Estimates for ideal, clean interfaces

{"compound": "Pmmn CuTe(001) on Fm-3m Au(111)", "method": "estimated r²SCAN+rVV10", "work of separation [J/m²]": 0.81}
{"compound": "tetragonal FePt(001)/tetragonal PrOBr(001)", "method": "estimated r²SCAN+rVV10", "remark": "this method failed a lab check: work of separation", "work of separation [J/m²]": 0.71}
{"compound": "P6/mmm ScB2(11-20) on Cmcm YGe(001)", "method": "estimated r²SCAN+rVV10", "work of separation [J/m²]": 2.89}
{"compound": "tetragonal LaOF(101)/hexagonal WS2(0001)", "method": "estimated r²SCAN+rVV10", "work of separation [J/m²]": 0.36}
{"compound": "trigonal TiSe2(0001)/face-centered cubic Ni(100)", "method": "estimated r²SCAN+rVV10", "work of separation [J/m²]": 1.79}
{"compound": "hcp Os(10-10)/hexagonal Ti(0001)", "method": "estimated r²SCAN+rVV10", "work of separation [J/m²]": 6.2}
{"compound": "Pmmn Cu3Al(100) on P63/mmc Co(10-11)", "method": "estimated r²SCAN+rVV10", "work of separation [J/m²]": 4.07}
{"compound": "orthorhombic Pt2Ge3(100)/InSe(0001) (P63/mmc)", "method": "estimated r²SCAN+rVV10", "remark": "this method failed a lab check: work of separation", "work of separation [J/m²]": 0.79}
{"compound": "cubic NiMnSb(100)/hexagonal TaSi2(0001)", "method": "estimated r²SCAN+rVV10", "work of separation [J/m²]": 3.75}
{"compound": "cubic Pd13Te3(100)/cubic PbTe(100)", "method": "estimated r²SCAN+rVV10", "remark": "this method failed a lab check: work of separation", "work of separation [J/m²]": 1.54}
{"compound": "hexagonal WSe2(0001)/tetragonal AgYTe2(100)", "method": "estimated r²SCAN+rVV10", "work of separation [J/m²]": 0.22}
{"compound": "Fm-3m Cs2PtCl6(110) on R-3c TeO3(01-12)", "method": "estimated r²SCAN+rVV10", "work of separation [J/m²]": 0.35}